Surrogate-model predictions

ML-estimated r2SCAN predicts that Ta_Si bound to a nearest-neighbour Si vacancy in TiSi2 in Fddd (C54) has a rate-limiting migration barrier of 1.88 eV.
estimated HSE06 predicts that the nearest-neighbour pair of the Na-on-Y substitution and Zr substituting for Y in C-type Y2O3 has a binding energy of the pair in charge state -2 of 0.21 eV.
estimated r2SCAN gives interstitial indium diffusion in CaF2 in Fm-3m (fluorite-type, charge +3) a migration barrier of 2.29 eV.
estimated HSE06 predicts that the first-neighbour pair formed by substitutional Sc on the Si site and the Zr-on-Si substitution in α-quartz SiO2 has a binding energy (attraction positive) for Sc_Si(-1) + Zr_Si(0) → Sc_Si–Zr_Si(-1) of -0.18 eV.
ML-HSE06 gives C occupying one Ge site paired with one Sb atom in place of a host Ge atom at nearest-neighbour distance in diamond-cubic Ge a binding energy for E_F pinned at the conduction band's bottom of 0.13 eV.
estimated HSE06 gives Lu on the W sublattice next to N at an interstitial site in 2H-WS2 a complex binding energy, Lu_W(-1) + N_i(-1) → Lu_W–N_i(-2) of -0.14 eV.
ML-estimated r2SCAN gives vacancy-mediated Bi_Ni (V_Ni partner) in NiSi in Pnma (orthorhombic) an activation energy for migration of 2.63 eV.
ML-predicted r2SCAN predicts that interstitially diffusing W, q = +3 in MoS2 (bulk 2H) has a kinetic barrier to long-range diffusion of 1.53 eV.
ML-predicted r2SCAN predicts that the 0 state of W_In + V_In complex in InP (zinc-blende) has a diffusion barrier of 2.1 eV.
estimated HSE06 predicts that O on N's site next to Ta on Al's site in wurtzite AlN has a pair binding energy (O_N(0) + Ta_Al(0) → O_N–Ta_Al(0)) of 1.48 eV.
ML-HSE06 gives carbon replacing a silicon atom paired with iodine substituting for nitrogen in beta-Si3N4 in P63/m (remark: shallow levels aren't counted) a -3/-4 transition level relative to the CBM (downward) of 0 eV.
ML-predicted HSE06 predicts that Be on Hf's site next to Zr on Hf's site in monoclinic HfO2 in P21/c (remark: shallow levels aren't counted) has a +2/+1 charge-state transition energy above the VBM of 0.17 eV.
ML-r2SCAN predicts that O on Si moving with a neighbouring V_Si in fluorite-type CoSi2 has a long-range migration barrier of 2.13 eV.
ML-HSE06 predicts that Fe at a site normally held by Sn and the Ge-on-Sn substitution on neighbouring sites in rutile SnO2 has a binding energy with the Fermi level at the valence band's top of -0.13 eV.
surrogate HSE06 predicts that a nearest-neighbor pair of a Ti atom occupying a Ge site and a Cl_O substitution in α-quartz GeO2 in P3121 (remark: shallow levels aren't counted) has a transition level above valence band (+1/0) of 5.12 eV.
ML-predicted HSE06 predicts that the 0 state of interstitially diffusing Fe in tetragonal ZrO2 has an energy barrier for diffusion (excluding formation) of 1.38 eV.
estimated HSE06 predicts that the +4 state of Hf atom at an interstitial site in GaAs in F-43m (zinc-blende) has a hopping barrier for long-range diffusion of 2.2 eV.
estimated HSE06 gives carbon substituting for zinc paired with a nitrogen interstitial in zinc-blende ZnTe a Fermi-level-dependent binding energy at the conduction band's bottom of 0.23 eV.
ML-estimated HSE06 gives a vanadium interstitial defect neighboring Ge substituting for Al in alpha-aluminium oxide in R-3c, #167 a complex binding energy ((Ge_Al–vanadium_i) (q = +1) formed from Ge_Al (q = 0) + vanadium_i (q = +1), positive = bound) of 1.33 eV.
estimated HSE06 predicts that the nearest-neighbour pair of one Zr atom in place of a host B atom and Mg occupying one B site in cubic BN (remark: shallow levels aren't counted) has a ε(0/-1) measured down from the conduction band edge of 0.56 eV.
estimated HSE06 predicts that the Ge_i defect as a nearest neighbour of the C-on-Si substitution in zinc-blende SiGe (an ordered alloy) has a binding energy (positive if they attract) (C_Si(0) + Ge_i(+2) → C_Si–Ge_i(+2)) of 0.9 eV.
estimated HSE06 gives Ge on Si's site next to interstitial Si in HfSiO4 in I41/amd a Fermi-level-dependent binding energy at mid-gap of 1.04 eV.
ML-HSE06 predicts that oxygen migration by the vacancy mechanism in SiC in F-43m (3C, on Si's site, paired with a vacancy of Si, charge -1) has a kinetic barrier to long-range diffusion of 6.21 eV.
ML-estimated HSE06 gives the Al_Ce-Zn_Ce complex in fluorite CeO2 a binding energy of the complex formed via Al_Ce(0) + Zn_Ce(0) → Al_Ce–Zn_Ce(0) of 1.18 eV.
surrogate HSE06 predicts that a complex of bromine in place of one carbon atom and a C_i interstitial in C in Fd-3m has a binding energy of the complex formed via Br_C(+1) + C_i(0) → Br_C–C_i(+1) of 4.99 eV.
ML-estimated r2SCAN predicts that the interstitial Pd atom in the +2 charge state in ZnS in F-43m (zinc-blende) has a kinetic barrier to long-range diffusion of 0.77 eV.
ML-HSE06 gives a nearest-neighbor pair of S substituting for O and Al replacing a Ga atom in InGaZnO4 in P2/m (an ordered alloy) (remark: shallow levels aren't counted) an energy of the +2/0 transition above the valence band top of 1.16 eV.
estimated HSE06 predicts that F on Te's site next to W on Cd's site in sphalerite-type CdTe has a binding energy (positive if they attract) (between neutral defects) of 0.66 eV.
estimated HSE06 gives the nearest-neighbour pair of interstitial Li and Zn at an interstitial site in wurtzite ZnO a binding energy (positive if they attract) (between neutral defects) of -0.32 eV.
ML-HSE06 gives an indium atom occupying a strontium site paired with a P_Ti substitution in tetragonal SrTiO3 (remark: shallow levels aren't counted) a +2/0 level relative to the VBM of 3.27 eV.
ML-HSE06 gives the nearest-neighbour configuration of Sc on the Be sublattice and a single Be vacancy in wurtzite BeO (remark: shallow levels aren't counted) a location of ε(+2/+1) above the valence band edge of 0.33 eV.
ML-predicted HSE06 gives a Mn atom at an interstitial site beside a Sn atom occupying a La site in hexagonal La2O3 in P-3m1 (remark: shallow levels aren't counted) a transition level above valence band (+2/0) of 3.37 eV.